Estimates, from a fitted model

ML-estimated elastic constant C12 of SrGa₅Rh at 300 K: 50.0 GPa
Assume the ML-estimated stiffness coefficient C12 of Rb₂PtBr₆ is 10 GPa.